Machine-learning estimates, not calculations

* c-Si, Al at a site normally held by Si in the first coordination shell of Zn at a site normally held by Si: ML-estimated HSE06 (remark: shallow levels aren't counted) ε(0/-1) referenced to the valence band edge 0.28 eV
* zinc-blende InP [F-43m], single P vacancy with As substituting for In as its nearest neighbour: estimated HSE06 (remark: shallow levels aren't counted) energy of the +2/+1 transition above the valence band top 0.35 eV
* SiGe, ordered as zinc blende (the real alloy is random), B-on-Si substitution next to Pt at a site normally held by Si: ML-HSE06 (remark: shallow levels aren't counted) transition level above valence band (0/-1) 0.37 eV
* HfZrO4 [Pc], Si_Hf substitution beside substitutional gallium on the zirconium sublattice, an ordered alloy: ML-HSE06 (remark: shallow levels aren't counted) E(+1/0) − E_VBM 0.83 eV
* m-HfO2, Sc_Hf-Ta_Hf complex: surrogate HSE06 (remark: shallow levels aren't counted) ε(-1/-2) referenced to the valence band edge 5.39 eV
* anatase TiO2, Cl atom occupying an O site next to interstitial N: ML-HSE06 (remark: shallow levels aren't counted) +4/+3 level, VBM-referenced 1.59 eV
* quartz (SiO2) [P3221], calcium at a silicon site beside arsenic in place of one silicon atom: estimated HSE06 (remark: shallow levels aren't counted) transition level above valence band (+2/+1) 0.55 eV
* 4H-SiC, interstitial Co paired with substitutional Mg on the Si site at nearest-neighbour distance: ML-predicted HSE06 (remark: shallow levels aren't counted) location of ε(+2/+1) above the valence band edge 0.1 eV
* theta-Al2O3 [C2/m], K_Al substitutional defect in the first coordination shell of substitutional Ag on the Al site: ML-HSE06 (remark: shallow levels aren't counted) E(0/-1) − E_VBM 1.68 eV
* fluorite CaF2, Hf substituting for Ca adjacent to B substituting for Ca: estimated HSE06 (remark: shallow levels aren't counted) +3/+1 level, VBM-referenced 6.63 eV
* bixbyite In2O3, nearest-neighbor pair of nickel replacing an indium atom and a carbon atom occupying an indium site: ML-estimated HSE06 (remark: shallow levels aren't counted) +1/0 ionization level above the VBM 1.17 eV
* quartz-type GeO2, Sc_Ge-F_i pair: surrogate HSE06 (remark: shallow levels aren't counted) +2/+1 thermodynamic level (from VBM) 0.26 eV
* w-AlN, extra Li atom between lattice sites in the first coordination shell of Sn at a site normally held by Al: ML-HSE06 (remark: shallow levels aren't counted) thermodynamic +2/0 level above the valence band 3.71 eV
* tetragonal SrTiO3, vacancy of Sr next to interstitial Cr: ML-HSE06 (remark: shallow levels aren't counted) thermodynamic charge transition level (0/-1) from the valence band 2.25 eV
* sphalerite-type CdTe, O on Te's site next to interstitial Be: ML-predicted HSE06 (remark: shallow levels aren't counted) +2/0 ionization level above the VBM 1.38 eV
* diamond-cubic Ge, Cd-on-Ge substitution immediately neighbouring an empty Ge lattice site: ML-predicted HSE06 (remark: shallow levels aren't counted) transition level above valence band (-1/-2) 0.31 eV
* monoclinic ZrO2, Al on Zr's site next to Te on O's site: ML-estimated HSE06 (remark: shallow levels aren't counted) +7/+5 thermodynamic level (from VBM) 0.28 eV
* bulk 2H-WS2, nearest-neighbour pair of the Mn_W substitutional defect and a single Re atom replacing W: surrogate HSE06 (remark: shallow levels aren't counted) transition level above valence band (+1/0) 0.43 eV
* MgO [Fm-3m], Ca on Mg's site next to a vacancy of O: surrogate HSE06 (remark: shallow levels aren't counted) +1/0 ionization level above the VBM 3.8 eV
* C [Fd-3m], first-neighbour pair formed by the C monovacancy and one Na atom in an interstitial position: ML-estimated HSE06 (remark: shallow levels aren't counted) 0/-1 level relative to the VBM 2.44 eV
* beta-Si3N4, P_N substitutional defect with the V_Si defect as its nearest neighbour: ML-estimated HSE06 (remark: shallow levels aren't counted) thermodynamic +1/0 level above the valence band 1.77 eV
* fluorite CeO2, substitutional F on the O site with Ti substituting for Ce as its nearest neighbour: surrogate HSE06 (remark: shallow levels aren't counted) ε(+2/+1) referenced to the valence band edge 0.62 eV
* β-Ga2O3, nearest-neighbor pair of Si replacing an O atom and Fe in place of one Ga atom: ML-HSE06 (remark: shallow levels aren't counted) +1/0 ionization level above the VBM 2.63 eV
* hafnon (HfSiO4), N on O's site next to Ti on Si's site: estimated HSE06 (remark: shallow levels aren't counted) +2/+1 level, VBM-referenced 1.17 eV
* rutile SnO2, Li_Sn-S_O complex: ML-predicted HSE06 (remark: shallow levels aren't counted) +5/+3 level, VBM-referenced 1.12 eV
* rhombohedral LaAlO3 [R-3c], 1NN complex of W at a site normally held by Al with the Mn interstitial: ML-estimated HSE06 (remark: shallow levels aren't counted) E(+5/+4) − E_VBM 1.92 eV
* zircon, ZrSiO4, nearest-neighbor pair of substitutional zinc on the silicon sublattice and niobium on the zirconium site: ML-estimated HSE06 (remark: shallow levels aren't counted) transition level above valence band (0/-1) 1.28 eV
* zinc-blende GaAs, nearest-neighbor pair of a Cu_i interstitial and Sc on the Ga site: ML-HSE06 (remark: shallow levels aren't counted) +1/-1 charge-state transition energy above the VBM 1.33 eV
* wurtzite GaN, Fe_Ga-Y_Ga pair: surrogate HSE06 (remark: shallow levels aren't counted) thermodynamic charge transition level (0/-1) from the valence band 2.7 eV
* bulk 2H-WSe2, Li_W-C_i pair: surrogate HSE06 (remark: shallow levels aren't counted) transition level above valence band (-1/-2) 0.91 eV
* crystalline InGaZnO4, with Ga and Zn ordered in rows, B on In's site next to interstitial N: ML-predicted HSE06 (remark: shallow levels aren't counted) +1/0 thermodynamic level (from VBM) 1.91 eV
* cubic BAs [F-43m], one Ca atom in place of a host B atom with an extra Na atom between lattice sites as its nearest neighbour: ML-predicted HSE06 (remark: shallow levels aren't counted) +1/0 ionization level above the VBM 0.13 eV